These calculated values have been blurred a little, so none is exact.

Result for Te incorporated on Ge or Si sites at the boundary between the Si₀.₇₅Ge₀.₂₅ layer and the underlying Si(110) (incorporated dose: 0.6x10^14 at/cm2) (remark: the alloy is an ordered stand-in), approximate r²SCAN level, E(impurity at interface) − E(impurity in bulk Si): 0.0 eV.
With exchange and correlation described by approximate r²SCAN, the dopant energy at the interface relative to that in bulk Si₀.₇₅Ge₀.₂₅ for Se in place of Ge or Si at the interface of Si0.75Ge0.25 on Si(001) (1.69×10¹⁴ per cm²) (remark: the alloy is an ordered stand-in) is -0.1 eV.
The approximate r²SCAN prediction for the E(impurity at interface) − E(impurity in bulk Ge) of tin occupying the germanium site at the interface of GaAs grown on (110)-oriented germanium (incorporated dose: 0.73x10^14 at/cm2) is -0.1 eV.
The value we adopt for the approximate r²SCAN dopant energy at the interface relative to that in bulk Si₀.₅Ge₀.₅ of O as an interstitial at the interface of Si0.5Ge0.5 on Si(001) (0.84×10¹⁴ per cm²) (remark: the alloy is an ordered stand-in) is 0.03 eV.
